Values estimated by a neural network for known or invented materials (not first-principles results)

Calculations on tetragonal FeSnAs [P4/nmm, No. 129] with ML-r2SCAN+rVV10 yield an absorption of a small sphere in water (400 to 700 nm) of 12.1 μm²/μm³.